A fitted model's guesses for possibly hypothetical materials (not first-principles results).

a-TaBiOx (Ta:Bi = 62:38); ML-r2SCAN with HSE06's shift (remark: a learned potential made the glass; this method failed a lab check); optical constant n at 633 nm 2.233
Ca2Ni2Pd3 (space group C2/m, monoclinic); ML-r2SCAN; intensity reflection coefficient at 650 nm 57.6 %
PtIn4 (space group P-42_1c, tetragonal); ML-r2SCAN; abs. cross section per particle volume (small sphere in water, 700–1350 nm) 3.15 μm²/μm³
CaPdO3 (space group Cmcm, orthorhombic); ML-r2SCAN; crystal density 5.79 g/cc
KLa2Ag2BiSe6 (space group C2/m, monoclinic); ML-r2SCAN + SOC; r²SCAN energy gap with spin-orbit interaction 1.23 eV
Ca2Ni3MgAs4 (space group P-4m2, tetragonal); ML-r2SCAN; intensity reflection coefficient at 450 nm 33.1 %
Zr2TaSn2C2 (space group P-3m1, trigonal); ML-r2SCAN; B/G ratio 1.81
ScSb(PO4)2 (space group P2_1/m, monoclinic); ML-r2SCAN+U; Debye temperature TD 413 K
Fe2BP (space group P4mm, tetragonal); ML-r2SCAN; real part of the dielectric function at 633 nm 4.6
Sr2Al2GeO7 (space group P21); ML-r2SCAN; highest zone-centre LO frequency 932 1/cm
HfVF6 (space group P-31c, trigonal); ML-r2SCAN+U+rVV10; electron effective mass in the ab plane 3.7 mₑ
Dy2AgPt (space group P4/mmm, tetragonal); ML-r2SCAN; solar absorptance of an opaque sample 37.8 %
Y(IO4)3 (space group P6_3/m, hexagonal); ML-r2SCAN; average sound speed v_avg 2.31 km s⁻¹
ordered K0.5Rb0.5GaCuF6 (space group Cm, monoclinic); ML-r2SCAN; crystal density 4.14 g/cc
C15H14N2O2Se (space group P-1, triclinic); ML-r2SCAN+rVV10; atomic volume 9.65 A^3/atom
PbZrSiO5 (space group C2/c, monoclinic), evaluated at temperature T = 300 K; ML-r2SCAN; lattice thermal conductivity 1.76 W/(m K)